{"compound": "NbMoPS2", "space_group": "Pnma, orthorhombic", "method": "ML-r2SCAN", "interband ε2 (1 eV)": 8.3}
{"compound": "Sc3Zn11", "space_group": "Immm, orthorhombic", "method": "ML-r2SCAN", "interband ε2 (1 eV)": 41.2}
{"compound": "Eu3Ni2", "space_group": "P4/mbm", "method": "ML-r2SCAN", "interband ε2 (1 eV)": 32.2}
{"compound": "NbVCu6", "space_group": "P4/mmm, tetragonal", "method": "ML-r2SCAN", "interband ε2 (1 eV)": 40.8}
{"compound": "Hf3TiCu2", "space_group": "P4mm, tetragonal", "method": "ML-r2SCAN", "interband ε2 (1 eV)": 37.7}
{"compound": "titanium monosulfide", "space_group": "P4/nmm, tetragonal", "method": "ML-r2SCAN", "interband ε2 (1 eV)": 23.0}
{"compound": "BaPd5Sn2", "space_group": "Immm, orthorhombic", "method": "ML-r2SCAN", "interband ε2 (1 eV)": 29.2}
{"compound": "IrPtP", "space_group": "C2/m", "method": "ML-r2SCAN", "interband ε2 (1 eV)": 29.4}
{"compound": "Mg2AgSb", "space_group": "P21/m, monoclinic", "method": "ML-r2SCAN", "interband ε2 (1 eV)": 16.9}
{"compound": "Ra2SrIO6", "space_group": "Fm-3m", "method": "ML-r2SCAN", "interband ε2 (1 eV)": 0.114}
{"compound": "Gd3Y6Sb3Se2S4", "space_group": "P1, triclinic", "method": "ML-r2SCAN+rVV10", "interband ε2 (1 eV)": 14.9}
{"compound": "InRh3BAs", "space_group": "Cmcm, orthorhombic", "method": "ML-r2SCAN", "interband ε2 (1 eV)": 26.4}
{"compound": "trinickel silicide", "space_group": "P63cm, hexagonal", "method": "ML-r2SCAN", "interband ε2 (1 eV)": 40.8}
{"compound": "Ba4Ni21Ga11", "space_group": "Pmm2, orthorhombic", "method": "ML-r2SCAN", "interband ε2 (1 eV)": 40.1}
{"compound": "SrZn2Al9", "space_group": "I41/amd, tetragonal", "method": "ML-r2SCAN", "interband ε2 (1 eV)": 86}
{"compound": "Sc5NbN4", "space_group": "C2/m, monoclinic", "method": "ML-r2SCAN", "interband ε2 (1 eV)": 28.4}
{"compound": "ZnSi2", "space_group": "R-3m, rhombohedral", "method": "ML-r2SCAN", "interband ε2 (1 eV)": 2.07}
{"compound": "La2AgZn3Sb4", "space_group": "P-4m2", "method": "ML-r2SCAN+rVV10", "interband ε2 (1 eV)": 19.5}
{"compound": "Nb4FePd", "space_group": "P4/mmm", "method": "ML-r2SCAN", "interband ε2 (1 eV)": 57}
{"compound": "V12Pt3Si", "space_group": "Pmmm, orthorhombic", "method": "ML-r2SCAN", "interband ε2 (1 eV)": 58}
{"compound": "Sc2Rh2Al3", "space_group": "C2/m, monoclinic", "method": "ML-r2SCAN", "interband ε2 (1 eV)": 34.3}
{"compound": "VMgRuGe", "space_group": "I-4m2, tetragonal", "method": "ML-r2SCAN", "interband ε2 (1 eV)": 28.9}
{"compound": "U2CrCu2Se5", "space_group": "R-3", "method": "ML-r2SCAN", "interband ε2 (1 eV)": 6.9}
{"compound": "Pt6BAu2", "space_group": "C2/m", "method": "ML-r2SCAN", "interband ε2 (1 eV)": 50.4}
{"compound": "UNiIrAs2", "space_group": "I-4m2, tetragonal", "method": "ML-r2SCAN", "interband ε2 (1 eV)": 37.7}
{"compound": "Ni2InSb", "space_group": "Imm2, orthorhombic", "method": "ML-r2SCAN", "interband ε2 (1 eV)": 28.5}
{"compound": "Pr5Fe2B6", "space_group": "R-3m", "method": "ML-r2SCAN", "interband ε2 (1 eV)": 26.8}
{"compound": "CaMn2Co5", "space_group": "P-62m, hexagonal", "method": "ML-r2SCAN", "interband ε2 (1 eV)": 35.9}
{"compound": "HfIrPd2", "space_group": "P4/mmm, tetragonal", "method": "ML-r2SCAN", "interband ε2 (1 eV)": 22.8}
{"compound": "PtAuZnAl", "space_group": "F-43m, cubic", "method": "ML-r2SCAN", "interband ε2 (1 eV)": 7.3}
{"compound": "Sc8Te4Sb3S", "space_group": "R-3m, rhombohedral", "method": "ML-r2SCAN", "interband ε2 (1 eV)": 10.5}
{"compound": "La6YHfNi8", "space_group": "P-3m1, trigonal", "method": "ML-r2SCAN", "interband ε2 (1 eV)": 27.2}